Machine-learning estimates, not calculations

surrogate r²SCAN+rVV10 run on tetragonal WSi2(001) on trigonal CaMg2Sb2(0001) (remark: this method failed a lab check: work of separation) finished: work of separation = 1.31 J m⁻²
surrogate r²SCAN+rVV10 run on Mo(110) in contact with HfSi(111) (remark: this method has passed no lab check, and failed one on pairs that react) finished: work of separation = 4.31 J m⁻²
surrogate r²SCAN+rVV10 run on cubic MgRh2O4(100) on cubic BaSnO3(110) finished: work of separation = 2.62 J m⁻²
surrogate r²SCAN+rVV10 run on cubic SiGe(110) on hexagonal K3P(0001) finished: work of separation = 0.67 J m⁻²
surrogate r²SCAN+rVV10 run on AgMg(110) on O-ended PtCoO2(0001) (delafossite structure) (remark: this method has passed no lab check, and failed one on pairs that react) finished: work of separation = 3.86 J m⁻²
surrogate r²SCAN+rVV10 run on P63/mmc Mg(0001) on P4/mmm TiAl(101) finished: work of separation = 2.05 J m⁻²
surrogate r²SCAN+rVV10 run on rhombohedral Ba2NF(10-14) on tetragonal AlGaAs2(001) [zincblende (100)] finished: work of separation = 1.38 J m⁻²
surrogate r²SCAN+rVV10 run on full-Heusler Co2FeAl(100) on AlB2-type ThNi2(10-11) finished: work of separation = 3.85 J m⁻²
surrogate r²SCAN+rVV10 run on pyrochlore Bi2Ru2O7(110) on cubic CdF2(110) (remark: this method failed a lab check: work of separation) finished: work of separation = 1.59 J m⁻²
surrogate r²SCAN+rVV10 run on trigonal NiTe2(0001) on trigonal La2O3(0001) (remark: this method failed a lab check: work of separation) finished: work of separation = 0.53 J m⁻²
surrogate r²SCAN+rVV10 run on orthorhombic ZrPtGe(001) on tetragonal CsN3(110) (remark: this method failed a lab check: work of separation) finished: work of separation = 0.37 J m⁻²
surrogate r²SCAN+rVV10 run on Mg(0001) in contact with NiGe(210) (remark: this method has passed no lab check, and failed one on pairs that react) finished: work of separation = 1.87 J m⁻²